ML estimates for real and hypothetical materials:

a-Ge13Sb13C74 (at.%) / ML-r2SCAN+rVV10 (remark: a learned potential made the glass) / gravimetric density: 4.92 g/cm³
Co33Ta28P39 metallic glass (at.%) / ML-r²SCAN (remark: a learned potential made the glass) / gravimetric density: 10.17 g/cm³
a-TeO2–Al2O3–Li2O–SrO (57.1 mol% TeO2, 16.9 mol% Al2O3, 13 mol% Li2O, 13 mol% SrO) / ML-r2SCAN+rVV10 (remark: a learned potential made the glass) / gravimetric density: 4.53 g/cm³
a-B2O3–MgO (57.5 mol% B2O3, 42.5 mol% MgO) / ML-r2SCAN+rVV10 (remark: a learned potential made the glass) / gravimetric density: 2.27 g/cm³
a-Al2O3–Na2O–P2O5 (39 mol% Al2O3, 32 mol% Na2O, 29 mol% P2O5) / ML-r2SCAN+rVV10 (remark: a learned potential made the glass) / gravimetric density: 2.55 g/cm³
a-La2O3–ZrO2–TiO2 (46 mol% La2O3, 45.3 mol% ZrO2, 8.8 mol% TiO2) / ML-r2SCAN+rVV10 (remark: a learned potential made the glass) / gravimetric density: 5.91 g/cm³
a-TiO2–ZrO2–Nb2O5–SiO2 (51.9 mol% TiO2, 23.2 mol% ZrO2, 10.5 mol% Nb2O5, 14.4 mol% SiO2) / ML-r2SCAN+rVV10 (remark: a learned potential made the glass) / gravimetric density: 4.19 g/cm³
a-Al2O3–B2O3–P2O5 (60 mol% Al2O3, 24 mol% B2O3, 16 mol% P2O5) / ML-r2SCAN+rVV10 (remark: a learned potential made the glass) / gravimetric density: 2.66 g/cm³
a-In2O3-WO3 (molar ratio 52.7:47.3) / ML-r2SCAN+rVV10 (remark: a learned potential made the glass) / gravimetric density: 6.86 g/cm³
amorphous Ge45Ti36Al19 oxide / ML-r2SCAN+rVV10 (remark: a learned potential made the glass) / gravimetric density: 3.79 g/cm³
a-HfO2–TiO2–Y2O3–Al2O3 (55 mol% HfO2, 28.1 mol% TiO2, 9.9 mol% Y2O3, 7 mol% Al2O3) / ML-r2SCAN+rVV10 (remark: a learned potential made the glass) / gravimetric density: 6.91 g/cm³
a-ZrO2–Al2O3–TiO2–Nb2O5 (60.1 mol% ZrO2, 17.2 mol% Al2O3, 17.2 mol% TiO2, 5.5 mol% Nb2O5) / ML-r2SCAN+rVV10 (remark: a learned potential made the glass) / gravimetric density: 4.70 g/cm³
a-Hf0.57Al0.43O0.78N0.67 / ML-r2SCAN+rVV10 (remark: a learned potential made the glass) / gravimetric density: 7.58 g/cm³
amorphous Zr84Ta16 oxide / ML-r2SCAN+rVV10 (remark: a learned potential made the glass) / gravimetric density: 6.02 g/cm³
amorphous Ge41Te59 / ML-r2SCAN+rVV10 (remark: a learned potential made the glass) / gravimetric density: 5.50 g/cm³
a-SiO2–Al2O3–P2O5 (67.5 mol% SiO2, 29.1 mol% Al2O3, 3.3 mol% P2O5) / ML-r2SCAN+rVV10 (remark: a learned potential made the glass) / gravimetric density: 2.49 g/cm³
amorphous Sb10Hf6Se84 / ML-r2SCAN+rVV10 (remark: a learned potential made the glass) / gravimetric density: 4.77 g/cm³
a-ZnO–GeO2–WO3–Ga2O3 (45.9 mol% ZnO, 36.7 mol% GeO2, 15.3 mol% WO3, 2 mol% Ga2O3) / ML-r2SCAN+rVV10 (remark: a learned potential made the glass) / gravimetric density: 5.30 g/cm³
a-Si0.72Mg0.28O1.19N0.35 / ML-r2SCAN+rVV10 (remark: a learned potential made the glass) / gravimetric density: 2.70 g/cm³
a-P0.57Ti0.29B0.14O1.61N0.4 / ML-r2SCAN+rVV10 (remark: a learned potential made the glass) / gravimetric density: 2.92 g/cm³
a-Si0.84Zr0.16O1.19N0.54 / ML-r2SCAN+rVV10 (remark: a learned potential made the glass) / gravimetric density: 3.00 g/cm³
a-La2O3–SiO2 (50.4 mol% La2O3, 49.6 mol% SiO2) / ML-r2SCAN+rVV10 (remark: a learned potential made the glass) / gravimetric density: 5.32 g/cm³
a-SiO2-SnO2 (molar ratio 79:21) / ML-r2SCAN+rVV10 (remark: a learned potential made the glass) / gravimetric density: 2.98 g/cm³
amorphous Al11Se89 / ML-r2SCAN+rVV10 (remark: a learned potential made the glass) / gravimetric density: 4.08 g/cm³
a-Bi0.57Al0.26Zr0.17O1.29N0.19 / ML-r2SCAN+rVV10 (remark: a learned potential made the glass) / gravimetric density: 6.90 g/cm³
a-In2O3–Ta2O5 (86 mol% In2O3, 14 mol% Ta2O5) / ML-r2SCAN+rVV10 (remark: a learned potential made the glass) / gravimetric density: 7.17 g/cm³
a-Al2O3–SiO2–WO3 (25.8 mol% Al2O3, 40.3 mol% SiO2, 34 mol% WO3) / ML-r2SCAN+rVV10 (remark: a learned potential made the glass) / gravimetric density: 3.72 g/cm³
a-PbO–Sc2O3 (85.7 mol% PbO, 14.3 mol% Sc2O3) / ML-r2SCAN+rVV10 (remark: a learned potential made the glass) / gravimetric density: 7.31 g/cm³
a-Ge11Si13Sb53S23 (at.%) / ML-r2SCAN+rVV10 (remark: a learned potential made the glass) / gravimetric density: 4.74 g/cm³
a-Zr0.96Ba0.04O0.18N1.19 / ML-r2SCAN+rVV10 (remark: a learned potential made the glass) / gravimetric density: 5.55 g/cm³
a-Al10Te81S9 (at.%) / ML-r2SCAN+rVV10 (remark: a learned potential made the glass) / gravimetric density: 5.27 g/cm³
a-HfO2–Al2O3–Ta2O5 (62.1 mol% HfO2, 25.5 mol% Al2O3, 12.4 mol% Ta2O5) / ML-r2SCAN+rVV10 (remark: a learned potential made the glass) / gravimetric density: 7.37 g/cm³